Machine-learning estimates, not calculations

crystal, functional, remark, work of separation [J/m2]
BaAu2P4(001) covered by Ca(111), ML-r2SCAN+rVV10, this method failed a lab check: work of separation, 2.46
SrSe(100) covered by Bi12SiO20(100), ML-r2SCAN+rVV10, -, 0.83
GaAs(100) covered by WC(10-10), ML-r2SCAN+rVV10, this method failed a lab check: work of separation, 2.2
Mo(110) covered by ZrS(001), ML-r2SCAN+rVV10, -, 2.55
WC(10-11) covered by LuRh2(111), ML-r2SCAN+rVV10, -, 4.54
K3P(10-10) covered by Na(111), ML-r2SCAN+rVV10, this method failed a lab check: work of separation, 0.42
P63/mmc Ti2AlC(0001) on P4/mmm K2PdCl4(100), ML-r2SCAN+rVV10, this method failed a lab check: work of separation, 2.74
Na(110) covered by PtTe2(0001), ML-r2SCAN+rVV10, -, 0.96
PdCu3(111) covered by Ru(10-11), ML-r2SCAN+rVV10, -, 4.04
YAg(111) covered by YbIn(100), ML-r2SCAN+rVV10, -, 2.54
Mo5Ge3(100) covered by V3S(101), ML-r2SCAN+rVV10, -, 3.19
VRh3(110) covered by Co2AlSi2(11-20), ML-r2SCAN+rVV10, -, 4.36
Bi2Se3O10(110) covered by PdCoO2(01-12), ML-r2SCAN+rVV10, this method failed a lab check: work of separation, 0.69
ZnSe2(100) covered by Ta5B6(010), ML-r2SCAN+rVV10, this method failed a lab check: work of separation, 2.15
AgAlTe2(110) covered by TaRu(101), ML-r2SCAN+rVV10, this method failed a lab check: work of separation, 2.03
Ta2Se3(10-1) covered by PdGa(100), ML-r2SCAN+rVV10, -, 0.84
Pm-3m LaCd(100) on Fd-3m Si(111), ML-r2SCAN+rVV10, this method failed a lab check: work of separation, 3.12
P4/mmm MnGa(001) on R-3m RbHoS2(0001), ML-r2SCAN+rVV10, this method failed a lab check: work of separation, 0.25
Lu2Ti2O7(110) covered by LiPb(01-12), ML-r2SCAN+rVV10, this method failed a lab check: work of separation, 0.94
Ta3N5(110) covered by VRh3(100), ML-r2SCAN+rVV10, this method failed a lab check: work of separation, 3.1
MgB2(10-10) covered by RuAl(100), ML-r2SCAN+rVV10, -, 7.48
PdS(101) covered by TiSe2(0001), ML-r2SCAN+rVV10, this method failed a lab check: work of separation, 0.43
Pd(001)–Ni2Si(101) interface, ML-r2SCAN+rVV10, "this method has passed no lab check, and failed one on pairs that react", 4.15
K3OI(100) covered by V3Si(100), ML-r2SCAN+rVV10, this method failed a lab check: work of separation, 1.98
I4/mmm WSi2(101) on Pnma MoGe2(001), ML-r2SCAN+rVV10, -, 3.37
CaMg2As2(0001) covered by ZrS2(0001), ML-r2SCAN+rVV10, -, 0.52
P63/mmc Pt2B(0001) on Pm-3n Nb3Sn(111), ML-r2SCAN+rVV10, -, 3.91
SrY2O4(001) covered by Ca(110), ML-r2SCAN+rVV10, this method failed a lab check: work of separation, 1.03
MgBr2(0001) covered by trigonal Pr2O3(0001), ML-r2SCAN+rVV10, -, 0.39
Fd-3m ScNi2(111) on R-3m HgIn(10-14), ML-r2SCAN+rVV10, -, 2.46
Cu(111)–NaTaO3(120) interface, ML-r2SCAN+rVV10, this method failed a lab check: a work of adhesion's change between two substrates, 0.74
CeO2(110) covered by K(110), ML-r2SCAN+rVV10, this method failed a lab check: work of separation, 0.96